Within ML-r²SCAN+rVV10, AlAg₃Te₄ (Fd3̄m) is found to have an elastic constant C11 of 71 GPa.
Within ML-r²SCAN+rVV10, ZnAl₂O₄(100) on top of MoO₃(100) is found to have an interface dipole of 0.31 eV.
TlScB₂O₆ (R3̄) was studied in ML-r2SCAN, where its E_g (r2SCAN, no SOC) equals 2.92 eV.
BaSrCa2Sn4S6O6 (P1) was studied in ML-r2SCAN, where its e⁻ polaron eff. mass equals 0.60 m_e.